Neural-network predictions for materials that may not exist (not first-principles results)

SrScFe₂Ni₂ (P3̄m1, #164) was studied in ML-r²SCAN, where its L* value equals 77.4.